Estimates, from a fitted model

Columns: ML-estimated average atomic volume [Å³]; ML-estimated modulus of elasticity [gigapascals]
BaAgTeF (P4/nmm) | 25 53
LiSiSN (Pbcm) | 13.9 111
H₆HfN₂O₁₀ | 10.1 31.3
CrK₄O₅ | 18.3 30.8
Li₁.₈K₀.₂CuW₂O₈ | 11.0 125
Bi₄CaK₂S₈ | 26 52
FeNa₂O₈P₂Sr | 12.3 92
Ni₃S₄Tl₂ | 19.6 47.7
AlO₅VZn | 11.5 151
ScPMoO7 | 14.7 74
Al₂Ir (P2₁/c) | 14.8 250
SmCo₀.₃₅Ru₀.₆₅PO₀.₈₅Cl₀.₁₅ (P4/nmm) | 16.1 164
AlI₃O₁₃Zr₂ | 14.5 79
LaSi₃ | 19.6 123
F₁₀H₂ISb | 14.3 19.0
HoRbTe₃Zn | 34 34.4
Ca₃Ir₃O₁₄Y₂ | 12.6 149
CaO₆PtY₂ (P2₁/c) | 12.5 180
BrHg₃PSe₄ | 27 32.6
NaTbCl2C2SeO9 | 16.7 36.4
Cl₄H₄NiO₂Rb₂ | 18.0 24.2
HAuC₂N₂ | 14.7 19.0
GeN₆S₄ | 19.5 18.5
GeMo₃Na₂O₈ | 11.6 143
CoOs₂Si₂ | 12.7 302
IN₇NdO₁₅ | 14.7 27.1
La(GeOs)2 | 18.6 167
P₃RhSr (I4mm) | 18.7 119
Pd₀.₀₂Cd₀.₉₈ | 21 59
Ca₂Mg₀.₀₄Mn₀.₉₆BO₅.₀₅ | 11.5 132
Al₄S₁₀Sn₂Ti | 22 54
Ca2Ba2Ge3H4O12 | 12.9 88